Approximate values from a learned model for real and hypothetical materials (not calculations)

When a C-for-P substitution in Ba3Sr3Al4P8 (space group P2/m, #10) is calculated with ML-r2SCAN+rVV10 with HSE06 band edges (remark: further charges may be stable), the (0/−1) charge transition level below the CBM is 1.17 eV.
When BaAl2F8 (space group I-4) is calculated with ML-r²SCAN, the m_e* (∥ ab) is 0.58 m_0.